amorphous hafnium lanthanum tantalum oxynitride (La/(Hf+La+Ta) = 0.35, Ta/(Hf+La+Ta) = 0.28, N/(N+O) = 0.42); ML-r2SCAN with HSE06's shift (remark: a learned potential made the glass; this method failed a lab check); estimated band gap energy by the Tauc method: 3.38 eV